Machine-learning estimates, not calculations

Formula & Case & Functional & Remark & Result \\
\hline
baddeleyite-type HfO$_2$ & pair made of a boron-for-hafnium substitution and an interstitial lithium atom & estimated HSE06 hybrid DFT & shallow levels aren't counted & (+/0) level relative to the valence band maximum 0.78 eV \\
4H-CSi & interstitial molybdenum ($\mathrm{Mo_{i}}$) diffusion, charge state +2 & ML-predicted r2SCAN meta-GGA & - & migration barrier 2.76 eV \\